All results below come from a machine-learned surrogate that estimates what the named method would give; none is a calculation or measurement. Some random noise has been added.

The value we adopt for the estimated r2SCAN impurity-modified work of separation of the Ag(001)/anti-rutile-type Ti2N(101) junction incorporating 4.7 B atoms per square nanometre (remark: not checked against measurements) is about 2.3 J/m2.
We consider Ag at an interstitial site in the first coordination shell of one Ti atom in an interstitial position in Si (remark: all defects neutral), for which the estimated HSE06 pair binding energy is about 0.32 eV.
Note on wurtzite BeO with the Hf_i defect sitting right next to Ag at an interstitial site (remark: all defects neutral): pair binding energy with estimated HSE06 is -0.6 eV.
Note on the Ag interstitial held at the vacancy-centred In3V cluster in germanium: neutral-interstitial binding energy with estimated HSE06 is about 2.1 eV.
